Output of a DFT surrogate for possibly hypothetical materials.

Task: estimate the ML-r2SCAN+rVV10 result for TiAl(101) on top of Sn-terminated SrSnO3(010) (remark: this method failed a lab check).
Answer: W_sep 3.33 J/m^2